Values estimated by a neural network for materials that may not exist (not calculations)

[ML-DFT (r2SCAN)] HfOTe (P4/nmm), (102)-oriented surface: ionisation energy = 4.8 eV
[ML-DFT (r2SCAN)] MgScZrS4 (Imma), (011)-oriented surface: E_surf = 0.7 J/m2
[ML-DFT (r2SCAN)] W (Im-3m), dilute S solute: impurity solution energy relative to its pure element = 2.8 eV
[ML-DFT (r2SCAN)] TaPd2/ZnS(001) Schottky junction: areal energy density of the interface = 1.0 J/m2
[ML-DFT (r2SCAN)] CuSi3 (R-3m), (10-17)-oriented surface: electron work function = 4.7 eV
[ML-r2SCAN+rVV10] Cd(0001) on Ta2C(01−11) (anti-CdI2 structure) (remark: this method failed a lab check): ideal work of separation (W_sep) = 2.0 J/m2
[ML-r2SCAN+rVV10] Cs2Sn2S5 (C2/c), (110) surface: E_surf = 0.3 J/m2
[ML-DFT (r2SCAN)] La3In2P2N4 (P-3m1): ħω_p = 2.0 eV
[ML-hybrid DFT (HSE06)] NdSc3(BO3)4 (C2/c) (remark: 4f levels left out): estimated band gap Eg = 6.4 eV
[ML-hybrid DFT (HSE06)] La2Ni2SbAs (P-6m2): estimated band gap Eg = 0.0 eV
[ML-HSE06 + spin-orbit coupling] InAlAs (In fraction 0.5)/In0.25Al0.75As0.625Sb0.375 heterostructure, (001) orientation, at the in-plane lattice constant of AlAs0.6875Sb0.3125 (remark: this method failed a lab check): conduction band lineup (second layer measured from the first layer) = 0.4 eV
[ML-r2SCAN+rVV10] FeZr6Cl12 (Fmmm), (011)-oriented surface: ionisation energy = 4.3 eV
[ML-DFT (r2SCAN)] SnGeO4 (P-42_1m), (110)-oriented surface: ionisation energy = 7.9 eV
[ML-DFT (r2SCAN)] BaCaSn2 (I4mm), (100)-oriented surface: E_surf = 0.5 J/m2
[ML-DFT (r2SCAN)] non-crystalline Si0.52W0.39Sr0.09O1.2N0.73 (remark: a learned potential made the glass): formation energy per atom (ΔEf) = -2.0 eV atom⁻¹
[ML-RPBE] NaRh2Ge2 (P4/mbm), (201) surface: Ead of N using RPBE = 0.8 eV